Output of a DFT surrogate for possibly hypothetical materials (not calculations):

[ML-r2SCAN+rVV10] strontium silver bismuth sulfide SrAg3Bi6S6 in F-43m, #216: permittivity at 633 nm (ε1) = 10
[ML-DFT-r2SCAN] intermetallic Fe2Pd6Ag in C2/m, #12: permittivity at 633 nm (ε1) = -10
[ML-DFT-r2SCAN] La4Mg6ZnAg6Pt in P2/m: permittivity at 633 nm (ε1) = -10
[ML-DFT-r2SCAN] intermetallic Na2ZrAl8Hg14 in Pmm2, #25: permittivity at 633 nm (ε1) = -12
[ML-DFT-r2SCAN] intermetallic Hf3W2Zn in Cmmm, #65: permittivity at 633 nm (ε1) = 0
[ML-DFT-r2SCAN] Nb4Sn4Sb3As in P4/nmm, #129: permittivity at 633 nm (ε1) = 17
[ML-DFT-r2SCAN] intermetallic SrYAl in Cmcm, #63: permittivity at 633 nm (ε1) = -2
[ML-DFT-r2SCAN] Cr2Ni9Ga in P4/mmm: permittivity at 633 nm (ε1) = -12
[ML-DFT-r2SCAN] calcium zirconium aluminum silicide CaZrAlSi3 in R-3, #148: permittivity at 633 nm (ε1) = 5
[ML-DFT-r2SCAN] ThMg2TiP4Pt2 in P-3m1, #164: permittivity at 633 nm (ε1) = 7
[ML-DFT-r2SCAN] intermetallic Y4ZrZn5 in P4/mmm, #123: permittivity at 633 nm (ε1) = 3
[ML-r2SCAN+rVV10] intermetallic CaLa2In3 in P-3m1, #164: permittivity at 633 nm (ε1) = -5
[ML-DFT-r2SCAN] intermetallic Zr3CoZn in Pnn2, #34: permittivity at 633 nm (ε1) = -1
[ML-r2SCAN+rVV10] palladium platinum selenide PdPtSe4 in C2/m, #12: permittivity at 633 nm (ε1) = -1
[ML-DFT-r2SCAN] intermetallic Ti2Pd3Au4 in C2/m, #12: permittivity at 633 nm (ε1) = 9
[ML-DFT-r2SCAN] La2Ca2Zn3 in C2/m: permittivity at 633 nm (ε1) = -10
[ML-r2SCAN+rVV10] calcium tin antimonide Ca5SnSb6 in C2/m, #12: permittivity at 633 nm (ε1) = -1
[ML-DFT-r2SCAN] intermetallic BaPd2In2 in C2/m, #12: permittivity at 633 nm (ε1) = -9
[ML-DFT-r2SCAN] intermetallic Rh3W3Al2 in R32, #155: permittivity at 633 nm (ε1) = 9
[ML-r2SCAN+rVV10] silver mercury indium telluride AgHg2InTe4 in I-42m, #121: permittivity at 633 nm (ε1) = 11
[ML-DFT-r2SCAN] intermetallic TbReCo in Cmcm, #63: permittivity at 633 nm (ε1) = 1
[ML-DFT-r2SCAN] La6In3Se3N2O2 in I4/mmm, #139: permittivity at 633 nm (ε1) = 4
[ML-DFT-r2SCAN] intermetallic Y2Sn5 in Pmmn, #59: permittivity at 633 nm (ε1) = -7
[ML-DFT-r2SCAN] Pd2Pt3Al2 in C2/m: permittivity at 633 nm (ε1) = -7
[ML-DFT-r2SCAN] Ca5LaIn6 in Immm: permittivity at 633 nm (ε1) = -7
[ML-DFT-r2SCAN] intermetallic Ca4CuAl3 in Pmm2, #25: permittivity at 633 nm (ε1) = -8
[ML-r2SCAN+rVV10] BaAu2InBi in I-4m2: permittivity at 633 nm (ε1) = -8
[ML-DFT-r2SCAN] Si4IrSn3 in Pmm2, #25: permittivity at 633 nm (ε1) = 6
[ML-DFT-r2SCAN] MoNi4Ag2 in Cmmm: permittivity at 633 nm (ε1) = -11
[ML-DFT-r2SCAN] intermetallic LaPdCd in P-62m, #189: permittivity at 633 nm (ε1) = -5
[ML-DFT-r2SCAN] strontium nickel iron silicide Sr2Ni3FeSi4 in P-4m2, #115: permittivity at 633 nm (ε1) = -5
[ML-DFT-r2SCAN] Sr5Cu2Al5 in C2/m: permittivity at 633 nm (ε1) = -6